Estimated by a model fitted to DFT

[ML-r2SCAN+rVV10] NbAs(001) (I41md) on LaRh2(100) (Fd-3m): separation work = 3.8 J m-2
[ML-r2SCAN+rVV10] Fe(110) on ZrO2(001) (tetragonal zirconia structure) (remark: this method failed a lab check: a work of adhesion's change between two substrates): ideal work of separation (W_sep) = 1.8 J m-2
[ML-r2SCAN+rVV10] Mo2GaC(0001) (P63/mmc) on CuInS2(110) (I-42d) (remark: this method failed a lab check: work of separation): separation work = 3 J m-2
[ML-r2SCAN+rVV10] BaTiO3(100) (P4mm) on HfSe3(001) (P21/m): separation work = 0.5 J m-2